{"formula": "glassy Co–B (39 at.% Co and 61 at.% B, 2.512 g/cc)", "xc": "ML-r²SCAN+rVV10", "remark": "a learned potential made the glass", "E_form [eV atom⁻¹]": 0.14}
{"formula": "bilayer MgSeO3(H2O)", "xc": "ML-r²SCAN+rVV10", "remark": "this method failed a lab check", "separation energy per unit area [J/m^2]": 0.292}
{"formula": "ScCuOTe", "sg": "P4/nmm, tetragonal", "xc": "ML-DFT-r2SCAN", "remark": "without LO-TO splitting", "maximum zone-center phonon frequency (no LO-TO splitting) [cm^-1]": 506}
{"formula": "Cl solute in hcp Co at 700 K", "xc": "ML-DFT-r2SCAN", "free energy change per solute atom on segregation from the bulk to grain boundaries [eV]": -1.10}
{"formula": "La₃CuSb₂", "sg": "Cmmm, orthorhombic", "xc": "ML-DFT-r2SCAN", "enthalpy of formation [eV atom⁻¹]": -1.00}
{"formula": "Y₃Al", "sg": "Immm, orthorhombic", "case": "(012) surface", "xc": "ML-DFT-r2SCAN", "γ_surf [J/m^2]": 1.13}
{"formula": "glassy ScInOx (Sc:In = 57:43)", "xc": "ML-r²SCAN+rVV10", "remark": "a learned potential made the glass", "gravimetric density [g cm⁻³]": 5.22}
{"formula": "Al0.75Ga0.25As0.5625Sb0.4375/AlAs0.125Sb0.875 on GaSb(001)", "xc": "ML-HSE06 with spin–orbit coupling", "remark": "this method failed a lab check", "valence-band offset (first layer minus the second layer) [eV]": 0.01}
{"formula": "Be₃ZnCd₇Fe₁₄Te₃₂", "sg": "Pmn2₁, orthorhombic", "xc": "ML-DFT-r2SCAN", "effective mass (holes) [m_e]": 1.37}
{"formula": "Ca₂Ni₆Mo", "sg": "P31m, trigonal", "xc": "ML-DFT-r2SCAN", "elastic shear modulus [GPa]": 52}
{"formula": "Fm3̄m ZrB₁₂(111)/I4/mcm CsN₃(100) interface", "xc": "ML-r²SCAN+rVV10 with HSE06 band edges", "remark": "this method failed a lab check", "Φ_Bn [eV]": 2.55}
{"formula": "Fm3̄m HfO₂(111) deposited on I4̄2d CuInTe₂(001), coincidence cell 2", "xc": "ML-r²SCAN+rVV10 with HSE06 band edges", "valence-band offset (film minus the substrate) [eV]": -2.77}
{"formula": "amorphous Ge39As29Te23Se9", "xc": "ML-r²SCAN+D3", "remark": "a learned potential made the glass", "E_form [eV atom⁻¹]": 0.06}
{"formula": "Li₆Au₃In", "sg": "P2₁/m, monoclinic", "xc": "ML-DFT-r2SCAN", "elastic shear modulus [GPa]": 17.3}
{"formula": "Ca₂Pd₇ZnP₃", "sg": "I4̄m2, tetragonal", "xc": "ML-DFT-r2SCAN", "elastic shear modulus [GPa]": 43.3}
{"formula": "Re₃Pb/a-ZrO₂ interface", "xc": "ML-DFT-r2SCAN", "remark": "a learned potential made the glass; this method failed a lab check", "effective work function [eV]": 4.45}
{"formula": "Mo₃Te₄", "sg": "R3̄, rhombohedral", "case": "V_{Te} migration, path: the easiest", "xc": "ML-r²SCAN on a learned potential's paths", "diffusion barrier [eV]": 1.29}
{"formula": "amorphous Hf57Si33Sr10 oxide", "xc": "ML-r²SCAN with HSE06's shift", "remark": "a learned potential made the glass; this method failed a lab check", "predicted Tauc gap energy E_T [eV]": 5.84}
{"formula": "Zr₂AuAg₃", "sg": "R3̄m, rhombohedral", "xc": "ML-DFT-r2SCAN", "elastic shear modulus [GPa]": 48.2}
{"formula": "Si₃Ir/a-Al₂O₃ interface", "xc": "ML-DFT-r2SCAN", "remark": "a learned potential made the glass", "unrelaxed interfacial separation energy per unit area [J/m^2]": 1.73}
{"formula": "Fd-3m Bi2Sn2O7(110) on R-3m RbHoS2(11-20), fit 2", "xc": "ML-r²SCAN+rVV10 with HSE06 band edges", "remark": "4f levels left out", "valence-band offset (film minus the substrate) [eV]": -1.42}
{"formula": "rhombohedral ScF₃", "sg": "R3̄c, rhombohedral", "case": "(011̄2) surface", "xc": "ML-DFT-r2SCAN", "ionization potential [eV]": 10.05}
{"formula": "Y₇NbTe₂Pd₇Rh₂", "sg": "P3m1, trigonal", "xc": "ML-DFT-r2SCAN", "plasma frequency ω_p [eV]": 2.05}
{"formula": "glassy Bi₀.₆₄Na₀.₂₈B₀.₀₈Ox", "xc": "ML-r²SCAN+rVV10", "remark": "a learned potential made the glass", "E_form [eV atom⁻¹]": -1.47}